Estimated by a model fitted to DFT

tetragonal TiAl(001)/hexagonal SrPd5(10-10) junction by surrogate r²SCAN+rVV10 => work of separation 4.85 J/m²
cubic ScNiBi(110)/cubic ZnSe2(110) junction by surrogate r²SCAN+rVV10 => work of separation 2.19 J/m²
tetragonal Ba2Nb5O9(001)/β′-TaRu(110) junction by surrogate r²SCAN+rVV10 => work of separation 2.53 J/m²
P-3c1 Mg4Nb2O9(0001) on F-43m AlSb(111)B by surrogate r²SCAN+rVV10 => work of separation 1.42 J/m²
cubic SrTl(100)/zinc-blende ZnTe(110) junction by surrogate r²SCAN+rVV10 (remark: this method failed a lab check: work of separation) => work of separation 1.06 J/m²
orthorhombic W2C(101)/hexagonal Sm(0001) junction by surrogate r²SCAN+rVV10 => work of separation 3.89 J/m²
CrB-type TaB(001)/cubic LuMg(100) junction by surrogate r²SCAN+rVV10 => work of separation 3.15 J/m²
hexagonal NiAs(10-11)/orthorhombic BaGeO3(001) junction by surrogate r²SCAN+rVV10 (remark: this method failed a lab check: work of separation) => work of separation 1.03 J/m²
hexagonal MoN(11-20)/orthorhombic LaCrO3(110) junction by surrogate r²SCAN+rVV10 (remark: this method failed a lab check: work of separation) => work of separation 2.48 J/m²
hexagonal Ru7B3(10-10)/CdSb-type ZnAs(100) junction by surrogate r²SCAN+rVV10 (remark: this method failed a lab check: work of separation) => work of separation 2.49 J/m²
cubic TaIr3(111)/rhombohedral La4Ti3O12(0001) junction by surrogate r²SCAN+rVV10 (remark: this method failed a lab check: work of separation) => work of separation 1.83 J/m²
cubic TmMg(100)/perovskite YCrO3(001) junction by surrogate r²SCAN+rVV10 (remark: this method failed a lab check: work of separation) => work of separation 3.2 J/m²
scheelite-type CaZnF4(001)/tetragonal HfO2(001) junction by surrogate r²SCAN+rVV10 => work of separation 2.27 J/m²
P42/ncm AuI(001) on I4/mmm KrF2(112) by surrogate r²SCAN+rVV10 => work of separation 0.19 J/m²
I4/mmm TiH2(101) on P4/mmm CuAu(110) by surrogate r²SCAN+rVV10 => work of separation 2.15 J/m²
Al(001) on a ruthenium diboride-type RuB2(210) substrate by surrogate r²SCAN+rVV10 (remark: this method has passed no lab check, and failed one on pairs that react) => work of separation 2.75 J/m²